Predictions of a model fitted to DFT for materials that may not exist (not calculations).

Formula; Symmetry; Functional; Remark; Highest Γ-point phonon frequency [cm^-1]
MgHgTe2; P-4m2; ML-r2SCAN+rVV10; without LO-TO splitting; 257